Y4RuLa (#216)
functional: ML-r2SCAN
interband ε2 (0.5 eV): 71

TiLaGe3 (#63)
functional: ML-r2SCAN
interband ε2 (0.5 eV): 52

Sn3HoBa (#64)
functional: ML-r2SCAN
interband ε2 (0.5 eV): 32.4

CaSe2Nb3 (#191)
functional: ML-r2SCAN
interband ε2 (0.5 eV): 34.6

Ni2IrSc4 (#166)
functional: ML-r2SCAN
interband ε2 (0.5 eV): 49

La6Mg2CuSi3Pd11 (Pm)
functional: ML-r2SCAN
interband ε2 (0.5 eV): 63

HgSbSi (#156)
functional: ML-r2SCAN+rVV10
interband ε2 (0.5 eV): 12.2

Al5Ag3La2 (#72)
functional: ML-r2SCAN
interband ε2 (0.5 eV): 68